Please note that all values here are machine-learned estimates of the indicated method's results, not actual calculations or measurements. Some random noise has been added.

ML-predicted DFT-HSE06 puts the binding energy (positive if they attract) (between neutral defects) for a substitutional Si impurity at the O site complexed with interstitial Fe in hexagonal lanthanum sesquioxide (P-3m1, No. 164) at 3.5 eV.
For Pt on Ti's site next to interstitial Ni in tetragonal SrTiO3 (I4/mcm), the pairing energy (neutral pair from neutral constituents, > 0 is attractive) at the ML-predicted DFT-HSE06 level of theory is about 2.56 eV.
The short answer is that the ML-predicted DFT-HSE06 binding energy of the complex (neutral defects, isolated defects minus complex) for Cu on B's site next to interstitial Zr in h-BN (P63/mmc) is 7.1 eV.
For reference, the ML-predicted DFT-HSE06 pair binding energy (> 0 is attractive) for neutral defects for the hydrogen-scandium pair (H_i–Sc_N) in sinoite (Si2N2O) is 4.4 eV.
In ML-predicted DFT-HSE06, the binding energy (positive if they attract) (between neutral defects) associated with the cobalt–ruthenium complex (Co(Zn)–Ru(i)) in zinc blende ZnTe is about 1.4 eV.
The predicted Eb (> 0 is attractive) for neutral defects for Si on Zr's site next to Zn on Zr's site in HfZrO4 (Pc, an ordered alloy), using ML-predicted DFT-HSE06, is 0.5 eV.
Within ML-predicted DFT-HSE06, the binding energy for neutral pair from neutral constituents (> 0 is attractive) for an O_{As}-P_{Ga} pair in zinc-blende AsGa (No. 216) comes to 1.9 eV.
The ML-predicted DFT-HSE06 value of the pair binding energy for neutral defects (> 0 is attractive) for a pair made of a sulfur dopant on an oxygen site and sodium in an interstitial position in quartz (silica) (#154) is 0.1 eV.
Modelling the complex formed by H substituting for O and an O vacancy in wurtzite BeO with ML-predicted DFT-HSE06, one finds that the binding energy for neutral pair from neutral constituents (isolated defects minus complex) is about 0.95 eV.
For the binding energy (positive if they attract) (between neutral defects) of the complex formed by Te at the S position and an interstitial Ti atom in zinc-blende ZnS (F-43m, #216), ML-predicted DFT-HSE06 yields 0.4 eV.
In the case of V_{P}-F_{P} in zinc-blende indium phosphide, the binding energy of the complex for neutral defects (positive = bound) from ML-predicted DFT-HSE06 is about 1.62 eV.
For the F interstitial next to Ta replacing B (F$_{i}$–Ta$_{B}$) in cubic boron arsenide, we find the ML-predicted DFT-HSE06 complex binding energy for neutral pair from neutral constituents (isolated defects minus complex) to be 2.7 eV.
Property: binding energy of the complex (energy released on pairing) for neutral pair from neutral constituents; system: a pair made of a P atom occupying an O lattice site and a Mg atom occupying a Sn lattice site (P_O–Mg_Sn) in rutile SnO2 (P4_2/mnm, tetragonal); ML-predicted DFT-HSE06 value: 4.5 eV.
If you need the neutral complex binding energy for a pair of adjacent defects in monolayer WSe₂ comprising arsenic at a site normally held by Se and the titanium adatom, ML-predicted DFT-HSE06 gives 1.7 eV.
ML-predicted DFT-HSE06 | Br on O's site next to Ga on La's site in hexagonal La2O3 (P-3m1) | binding energy (positive if they attract) (between neutral defects) | about 0.81 eV
The predicted E_bind for neutral defects (energy released on pairing) for the Mg-B pair (Mg_Zn–B_i) in InGaZnO4 (P2/m, ordered alloy), using ML-predicted DFT-HSE06, is 1.0 eV.
ML-predicted DFT-HSE06 predicts the Eb (neutral pair from neutral constituents, isolated defects minus complex) for a complex of a chromium interstitial defect and an oxygen interstitial defect in zinc-blende cadmium(II) telluride to be 3.9 eV.
